Estimated by a model fitted to DFT

| Formula | Method | Remark | Result |
|---|---|---|---|
| P6322 Ni3N(0001) on P63/mmc Zn(10-10) | estimated r2SCAN+rVV10 | - | ideal work of separation (W_sep) 3.8 J/m^2 |
| K₂SiF₆(111) covered by HfMo₂(111) | estimated r2SCAN+rVV10 | this method failed a lab check: work of separation | ideal work of separation (W_sep) 1 J/m^2 |
| Fm-3m Rh(111) on R-3m KHoS2(0001) | estimated r2SCAN+rVV10 | this method failed a lab check: work of separation | ideal work of separation (W_sep) 0.4 J/m^2 |
| Pnma Pt2Ge3(100) on I41/amd Mo2N(001) | estimated r2SCAN+rVV10 | - | ideal work of separation (W_sep) 2.8 J/m^2 |
| film of W(110) on OsO₂(110) (rutile type) | estimated r2SCAN+rVV10 | this method has passed no lab check, and failed one on pairs that react | separation work 4 J/m^2 |
| MgTe(101̄0) covered by Tm(0001) | estimated r2SCAN+rVV10 | this method failed a lab check: work of separation | ideal work of separation (W_sep) 1.3 J/m^2 |
| P6222 TaGe2(0001) on Cmc21 Ge2ON2(100) | estimated r2SCAN+rVV10 | this method failed a lab check: work of separation | ideal work of separation (W_sep) 2.8 J/m^2 |
| Mo(100) covered by YMg(111) | estimated r2SCAN+rVV10 | - | ideal work of separation (W_sep) 3.2 J/m^2 |
| LiPb(112̄0) covered by NbGa₃(112) | estimated r2SCAN+rVV10 | - | ideal work of separation (W_sep) 1.5 J/m^2 |
| LaSeF(101̄0) covered by LiF(100) | estimated r2SCAN+rVV10 | - | ideal work of separation (W_sep) 0.3 J/m^2 |
| LaInO₃(100) covered by HfGeO₄(001) | estimated r2SCAN+rVV10 | - | ideal work of separation (W_sep) 1.5 J/m^2 |
| P42/mnm ZnSb2O6(100) on F-43m CdTe(100) | estimated r2SCAN+rVV10 | - | ideal work of separation (W_sep) 0.6 J/m^2 |
| cubic CsPbBr₃(100) covered by Ta₂B(001) | estimated r2SCAN+rVV10 | this method failed a lab check: work of separation | ideal work of separation (W_sep) 1.4 J/m^2 |
| BaF₂(111) covered by TiTe₂(0001) | estimated r2SCAN+rVV10 | this method failed a lab check: work of separation | ideal work of separation (W_sep) 0.2 J/m^2 |
| P-6m2 TaN(11-20) on Pnma Cr3C(001) | estimated r2SCAN+rVV10 | - | ideal work of separation (W_sep) 5.2 J/m^2 |
| VRh₃(110) covered by Zr₅Te₄(100) | estimated r2SCAN+rVV10 | - | ideal work of separation (W_sep) 3 J/m^2 |